# ML estimates for materials that may not exist (not first-principles results)

compound & symmetry & system & method & result \\
\hline
ONi3 & #221 & (111)-oriented surface & ML-RPBE & RPBE adsorption energy of OH 0.10 eV \\
Cr2NbMg2 & #139 & (101)-oriented surface & ML-RPBE & ΔE_H (RPBE) -0.58 eV \\
Nb2H3 & #132 & (111)-oriented surface & ML-r2SCAN & OH adsorption energy using the regularized-restored SCAN (r²SCAN) functional -1.30 eV \\
Ta3FeB7 & #63 & (113)-oriented surface & an ML model of the study of adsorption in HSE06 (starting from r²SCAN+rVV10's structures) & ΔE_ads(OH) at the HSE06 level -1.07 eV \\
SrPdSi & #216 & (110)-oriented surface & ML-BEEF-vdW, on RPBE's structures & adsorption energy ΔE_H calculated with the BEEF-vdW functional -0.35 eV \\
ThTi4Se10 & #2 & (10-1)-oriented surface & ML-RPBE & ΔE_H (RPBE) 0.42 eV \\
Mg2MnMo2 & #166 & (11-20)-oriented surface & ML-RPBE & ΔE_C (RPBE) 1.69 eV \\
GdAu3Al7 & R-3c & (01-12) surface & an ML model of the study of adsorption in HSE06+D4 (starting from r²SCAN's structures) & ΔE_ads of H (HSE06-D4) -0.61 eV \\
NiAg & #123 & (001)-oriented surface & an ML model of the study of adsorption in HSE06 (starting from r²SCAN's structures) & E_ad of S using HSE06 -1.18 eV \\
Sr6Ce7In5Pd12 & #229 & (211)-oriented surface & ML-RPBE & RPBE adsorption energy of CO -1.53 eV \\
ZnIr2Se4 & #227 & (310)-oriented surface & ML-r2SCAN & E_ads(H) from r2SCAN -0.46 eV \\
Mn2Pt7In12 & #174 & (21-31)-oriented surface & an ML model of the study of adsorption in HSE06+D4 (starting from r²SCAN+rVV10's structures) & ΔE_ads of O (HSE06-D4) 0.34 eV \\